At the ML-DFT-r2SCAN level, monoclinic La20Ni4Ge5Rh6 in C2 shows a cohesive energy with SOC of 4.8 eV/atom.
According to ML-DFT-r2SCAN, Ca5AuCu4 in P4/mmm has a largest principal plasma frequency of 6.0 eV.
According to ML-DFT-r2SCAN, orthorhombic Ba8Ag2Ga3 in Cmmm has a minimum plasma frequency of 1.5 eV.
At the ML-DFT-r2SCAN level, tetragonal BiNbSN2 in P4mm shows an electron eff. mass (ab plane) of 0.25 m₀.
According to ML-DFT-r2SCAN, tetragonal V4N7 in P-42m has a spin polarization ratio at the Fermi energy (absolute value) of 26 %.
At the ML-DFT-r2SCAN level, Y3Rh9Sn3As2 in P-62m shows a cohesive energy with SOC of 5.2 eV/atom.
According to ML-r2SCAN with HSE06 band edges, a vacant P site (Va_{P}) in tetragonal SrHfP2 in I-42d (in the growth that favours it most) (remark: further charges may be stable) has a formation energy E_f of the defect with charge +1 for a Fermi level at the top of the valence band of 0.5 eV.
At the ML-DFT-r2SCAN level, hexagonal ScHfCu in P-62m shows a reflectance at 550 nm of 56 %.
According to ML-HSE06 + SOC, the AlSb/Al0.25Ga0.75As0.25Sb0.75 interface, strained to In0.25Al0.75Sb (001) has an estimated E_g(AlSb) of 1.4 eV.
At the ML-r2SCAN shifted to the HSE06 gap level, TlHPO3 in P21/c shows a refractive index at 589 nm of 1.8.
According to ML-r2SCAN+rVV10 with HSE06 band edges, GeO2(100) [P42/mnm] deposited on InSe(0001) [P-6m2] has a ΔE_c (GeO2 relative to InSe) of -0.9 eV.
According to ML-DFT-r2SCAN, LaPdZn2 in R-3m has an ε″ (interband, 2 eV) of 13.